Estimates, from a fitted model

compound | ML-estimated band-gap energy [eV]
C1 Se1 3.30
Cl1 Li3 O4 W1 5.19
Cu₁.₇₃Ag₀.₂₇ZnSnS₄ 1.49
Ag1 Al1 In1 Li1 Se4 2.24
Cu₂ZnSnS₀.₇₅Se₃.₂₅ 1.13
Ni₀.₅Mg₀.₅Ga₂O₄ 4.08
Al2 Cd1 F9 K1 (C222₁) 8.43
As2 B3 K1 S10 2.75
B11 Cs6 K5 O22 5.68
S1 Sb1 Sm1 Zn1 0.77
Fe1 I6 Si1 2.61
Ba1 Bi2 La1 Te6 0.24
Lu5O4(TeO3)2Cl3 4.06
Ga₀.₈Sb₁.₂Se₀.₀₆ 0.66
I6 K4 Pb1 3.23
CaCl1.94Br0.06O8 7.40
VZn2SbO6 2.86
Ag3 Li1 Te4 Ti1 1.36
Si1 Ta2 Te4 0.23
Hf₀.₉₆Zr₀.₀₄SiO₄ 7.56
Mg4B2SO10 7.19
Cs2KDyI6 3.75
Br1 Cs4 I15 Sn6 1.99
Ge1 In2 Se6 Sr1 2.05